Machine-learning estimates for real and hypothetical materials:

[ML-r2SCAN] monoclinic ZrMn3P2 in C2/m: magnitude of the spin polarisation of the Fermi-level density of states = 0.6 %
[ML-r2SCAN] monoclinic Ga3Cr in Cm: magnitude of the spin polarisation of the Fermi-level density of states = 0.4 %